Estimated by a model fitted to DFT

baddeleyite-type HfO2, nearest-neighbor pair of a nitrogen atom at an interstitial site and a nitrogen interstitial | estimated HSE06 | reaction energy gain for N_i(+1) + N_i(+1) → N_i–N_i(+2): 1.54 eV
Y3Al5O12 (Ia-3d), Bi_int in the +1 charge state, garnet | ML-r2SCAN | migration barrier: 0.98 eV
alpha-Al2O3 (R-3c), Li on Al's site next to interstitial O | ML-HSE06 (remark: shallow levels aren't counted) | ε(-1/-2) above the valence band maximum: 2.45 eV
2H-WSe2, Mo substituting for W next to a Ti atom occupying a W site | ML-predicted HSE06 | complex binding energy, Mo_W(0) + Ti_W(0) → Mo_W–Ti_W(0): -0.09 eV
β-Si3N4, Re_Si-H_i pair | ML-estimated HSE06 | binding energy of the +1 complex: 0.49 eV
rutile SnO2 (P42/mnm), complex of Ni at a Sn site and Ta substituting for Sn | estimated HSE06 | complex binding energy, Ni_Sn(-2) + Ta_Sn(+1) → Ni_Sn–Ta_Sn(-1): 1.17 eV
2H-MoS2 (P63/mmc), Lu substituting for Mo beside As at a S site | ML-predicted HSE06 | energy lowering upon pairing, As_S(0) + Lu_Mo(-1) + 2 h⁺ → As_S–Lu_Mo(+1): 0.42 eV
orthorhombic Si2N2O, Cl in place of one O atom paired with Ni at a Si site | ML-predicted HSE06 | binding energy (positive if they attract) (between neutral defects): 6.01 eV
bixbyite In2O3, 1NN complex of substitutional Ca on the In site with substitutional C on the In site | ML-predicted HSE06 | neutral-state association energy: 2.96 eV
diamond cubic Si (No. 227), Sb at a substitutional site neighboring a vanadium interstitial | estimated HSE06 | E$_{bind}$ (positive = bound) for Fermi energy at the valence band edge: -0.63 eV
MgO (Fm-3m), Co atom at an interstitial site with charge +3, rock-salt | estimated r2SCAN | diffusion barrier: 1.26 eV
α-quartz SiO2 (P3221), nearest-neighbor pair of a H atom at an interstitial site and Se substituting for O | ML-HSE06 | E_B (neutral): 0.26 eV
Sc2O3 (Ia-3, no. 206), interstitial vanadium diffusion, bixbyite, doubly positive | ML-HSE06 hybrid DFT | migration barrier: 2.33 eV
hexagonal La2O3, boron at a lanthanum site next to a vacant oxygen site | estimated HSE06 | neutral-state association energy: 0.38 eV
rhombohedral LaAlO3, complex of substitutional P on the O sublattice and Si on the Al site | ML-HSE06 (remark: shallow levels aren't counted) | +4/+2 level relative to the VBM: 1.71 eV
3C-SiC (F-43m), complex of a carbon vacancy and an extra, interstitial fluorine atom | ML-estimated HSE06 (remark: shallow levels aren't counted) | ε(+1/0) above the valence band maximum: 1.98 eV
diamond-cubic Ge (Fd-3m), complex of In at a Ge site and substitutional Mg on the Ge sublattice | ML-predicted HSE06 (remark: shallow levels aren't counted) | ε(0/-1) measured down from the conduction band edge: 0.73 eV
alpha-GaN, first-neighbour pair formed by Ti occupying one Ga site and the Li_i defect | estimated HSE06 | neutral binding energy: 0.16 eV
B4 ZnO, Sb_Zn substitutional defect directly beside the F-on-O substitution | ML-estimated HSE06 (remark: shallow levels aren't counted) | +2/+1 ionization level above the VBM: 2.08 eV
AlN, Lu atom at an interstitial site in charge state +3, wurtzite | ML-predicted r2SCAN | hopping barrier for long-range diffusion: 1.61 eV
YOF (R-3m), interstitial tungsten diffusion, rhombohedral, charge +1 | estimated r2SCAN | migration barrier: 1.52 eV
In0.5Ga0.5As, with In and Ga in alternate (001) planes (the real alloy is mostly random), complex of Mo substituting for Ga and one S atom in place of a host As atom at nearest-neighbour separation | surrogate HSE06 (remark: shallow levels aren't counted) | thermodynamic charge transition level (+2/+1) from the valence band: 0.07 eV
zinc-blende GaAs (F-43m), As occupying one Ga site with a vacant Ga site as its nearest neighbour | estimated HSE06 | binding energy with pair and constituents neutral: 1.97 eV
monoclinic ZrO2 (P21/c), nearest-neighbor pair of a zirconium interstitial and a F_O substitution | ML-predicted HSE06 (remark: shallow levels aren't counted) | transition level below conduction band (0/-1): 0.37 eV